A fitted model's guesses for known or invented materials.

When N on the H site in C9H13NO6 (space group I4/mmm) is calculated with ML-DD-RSH-CAM (remark: further charges may be stable), the (0/+1) level relative to the valence band maximum is 2.04 eV.
When a P-site vacancy in Mo1 P4 Si2 (space group R3m) is calculated with ML-DD-RSH-CAM (remark: further charges may be stable), the (0/+1) level relative to the valence band maximum is 0.20 eV.
We ran ML-DD-RSH-CAM on substitutional F on the S site in manganese(II) sulfide (space group P4_2/m) (remark: further charges may be stable) and found that its (0/+1) level relative to the valence band maximum is 2.68 eV.
We ran ML-HSE06 on substitutional Br on the S site in ruthenium disulfide (space group Pa-3) (remark: further charges may be stable) and found that its (0/+1) level relative to the valence band maximum is 1.56 eV.
When interstitial H in Ag3AuSeS (space group I213) is calculated with ML-r²SCAN with HSE06 band edges (remark: further charges may be stable), the (0/+1) level relative to the valence band maximum is 1.00 eV.
We ran ML-r²SCAN with HSE06 band edges on interstitial Ag in beta-silver gallium oxide (remark: further charges may be stable) and found that its (0/+1) level relative to the valence band maximum is 1.66 eV.
We ran ML-HSE06 on Hg on the Ag site in Ag2 Hg1 S4 Si1 (space group I-42m) (remark: further charges may be stable) and found that its (0/+1) level relative to the valence band maximum is 1.53 eV.
We ran ML-HSE06 on substitutional N on the Se site in Cd1 Cu2 Se2 Si1 Te2 (space group Fmm2) (remark: further charges may be stable) and found that its (0/+1) level relative to the valence band maximum is 0.01 eV.
We ran ML-HSE06 on an O-site vacancy in La1 O4 Sr1 Tl1 (space group Pca2_1) (remark: further charges may be stable) and found that its (0/+1) level relative to the valence band maximum is 1.91 eV.
When substitutional Mg on the Cu site in kiddcreekite Cu6SnWS8 is calculated with ML-HSE06 (remark: further charges may be stable), the (0/+1) level relative to the valence band maximum is 1.26 eV.
We ran ML-DD-RSH-CAM on substitutional Al on the Zn site in B1 Ba1 Cl1 O3 Zn1 (space group P-6) (remark: further charges may be stable) and found that its (0/+1) level relative to the valence band maximum is 6.90 eV.
We ran ML-HSE06 on interstitial Mg in ordered Mg0.75Cd0.25S (space group P-43m) (remark: further charges may be stable) and found that its (0/+1) level relative to the valence band maximum is 3.50 eV.
When a Si-site vacancy in chalcopyrite zinc silicon nitride is calculated with ML-HSE06 (remark: further charges may be stable), the (0/+1) level relative to the valence band maximum is 2.15 eV.
We ran ML-HSE06 on P on S's site in SiSeS (space group C2/m) (remark: further charges may be stable) and found that its (0/+1) level relative to the valence band maximum is 0.67 eV.
We ran ML-HSE06 on Br on Se's site in Cu2TiSe3 (space group C2/m) (remark: further charges may be stable) and found that its (0/+1) level relative to the valence band maximum is 0.66 eV.
We ran ML-HSE06 on interstitial La in As5 La1 Si3 (space group Pnma) (remark: further charges may be stable) and found that its (0/+1) level relative to the valence band maximum is 0.72 eV.